Compound & Space group & Method & E_f [eV per atom] \\
\hline
Cu2BiSbS4 & Pm & ML-r²SCAN+D4 & -0.3 \\
H21Ir30Pt2Rh4 & P3m1 & ML-DFT (r2SCAN) & 0.0 \\
Sn3MgAs2Br2 & P-3m1 & ML-r²SCAN+U+rVV10 & -0.6 \\
PtSc6Cl10 & P-1 & ML-r²SCAN+rVV10 & -2.2 \\